Machine-learning estimates, not calculations

{"formula": "Ca(111) in contact with V-terminated V3Si(001)", "xc": "surrogate r2SCAN+rVV10", "remark": "this method has passed no lab check, and failed one on pairs that react", "work of separation [J/m2]": 2.1}
{"formula": "Pd(001) in contact with KMgF3(110)", "xc": "surrogate r2SCAN+rVV10", "remark": "this method failed a lab check: a work of adhesion's change between two substrates", "work of separation [J/m2]": 0.6}
{"formula": "RbNdO2(10-14) with a CaWO4(001) overlayer", "xc": "surrogate r2SCAN+rVV10", "work of separation [J/m2]": 0.9}
{"formula": "Nb3Pt(100) with a Ta2N(10-10) overlayer", "xc": "surrogate r2SCAN+rVV10", "work of separation [J/m2]": 5.4}
{"formula": "BaCeO3(010) with a CdSnAs2(100) overlayer", "xc": "surrogate r2SCAN+rVV10", "work of separation [J/m2]": 0.6}
{"formula": "AlTaO4(010) with a WC(10-10) overlayer", "xc": "surrogate r2SCAN+rVV10", "remark": "this method failed a lab check: work of separation", "work of separation [J/m2]": 1.4}
{"formula": "Ibam SiS2(010) on P43212 ZnP2(001)", "xc": "surrogate r2SCAN+rVV10", "work of separation [J/m2]": 0.3}
{"formula": "BiTaO4(010) with a Fe2O3(0001) overlayer", "xc": "surrogate r2SCAN+rVV10", "work of separation [J/m2]": 1.1}
{"formula": "RbAu(110) with a PdCoO2(0001) overlayer", "xc": "surrogate r2SCAN+rVV10", "remark": "this method failed a lab check: work of separation", "work of separation [J/m2]": 1.7}
{"formula": "InVO4(011) with a Sr3Ti2O7(001) overlayer", "xc": "surrogate r2SCAN+rVV10", "work of separation [J/m2]": 0.9}
{"formula": "Pt(001) in contact with CaWO4(001)", "xc": "surrogate r2SCAN+rVV10", "remark": "this method failed a lab check: a work of adhesion's change between two substrates", "work of separation [J/m2]": 0.8}
{"formula": "AgGaSe2(101) with a CdSnAs2(100) overlayer", "xc": "surrogate r2SCAN+rVV10", "work of separation [J/m2]": 0.7}